# Approximate values from a learned model for known or invented materials (not simulated directly)

## Tl3O2(CO3)2 in P21/c
ML-r2SCAN shifted to the HSE06 gap results
absorption threshold for vertical transitions at α = 1 μm⁻¹: 1.9 eV

## KNa3(RuO3)2 in P-3
ML-r2SCAN shifted to the HSE06 gap results
absorption threshold for vertical transitions at α = 1 μm⁻¹: 2.5 eV